# Neural-network predictions for real and hypothetical materials (not first-principles results)

[ML-r²SCAN] trigonal Li2SrSe2 in P3m1 (remark: without LO-TO splitting): highest optical phonon frequency at Γ = 364 cm⁻¹
[ML-r2SCAN+rVV10] HgGa2Se4 in I-4 (remark: without LO-TO splitting): highest optical phonon frequency at Γ = 256 cm⁻¹
[ML-r2SCAN+rVV10] cubic FrH in Fm-3m (remark: without LO-TO splitting): highest optical phonon frequency at Γ = 422 cm⁻¹
[ML-r2SCAN+rVV10] tetragonal AgZn4O4Cl in P4/n (remark: without LO-TO splitting): highest optical phonon frequency at Γ = 648 cm⁻¹